{"compound": "SrPdSnBi", "space_group": "Cmcm", "method": "ML-r2SCAN+rVV10", "volume-specific absorption cross-section σ_abs/V of a small sphere in H₂O (700–1350 nm) [μm²/μm³]": 6.36}
{"compound": "Cs2AlH2F3", "space_group": "#65", "method": "ML-r2SCAN+SOC", "r2SCAN gap with SOC [eV]": 5.22}
{"compound": "TiHfCP", "space_group": "P63mc", "method": "ML-r2SCAN", "interband ε_2 at 0.5 eV": 8.4}
{"compound": "Ca3Au2Si3", "space_group": "#63", "method": "ML-r2SCAN", "reflectivity for light of wavelength 633 nm [%]": 44.1}
{"compound": "PtNb3In2C2", "space_group": "#156", "method": "ML-r2SCAN", "ρλ along the worst axis [×10⁻¹⁶ Ω m²]": 44.1}
{"compound": "hexagonal Mg(0001) on cubic PbSe(111)", "method": "ML-r2SCAN+rVV10 with HSE06 band edges", "remark": "this method failed a lab check", "hole Schottky barrier [eV]": 0.50}
{"compound": "Ra3CaCu2As6O22", "space_group": "#19", "method": "ML-r2SCAN shifted to the HSE06 gap", "direct absorption edge (α = 1 μm⁻¹) [eV]": 3.34}
{"compound": "ordered Zr0.5Ti1.5Ru", "space_group": "#139", "method": "ML-r2SCAN", "average interband ε₂ between 800 and 2500 nm": 36.9}
{"compound": "Sc4Ta4In", "space_group": "#139", "method": "ML-r2SCAN", "crystal density [g/cm3]": 9.2}
{"compound": "Cd2Co2CuGe3S10", "space_group": "Cm", "system": "at 300 K", "method": "ML-r2SCAN", "heat-capacity-weighted anharmonic phonon linewidth as a percentage of frequency": 2.46}
{"compound": "Sr2Ni3SnGe4", "space_group": "#115", "method": "ML-r2SCAN", "Young's modulus (Y) [GPa]": 112}
{"compound": "ordered Mg0.5Cd0.5S", "space_group": "#156", "method": "ML-r2SCAN", "highest longitudinal piezoelectric coefficient g [mV m/N]": 126}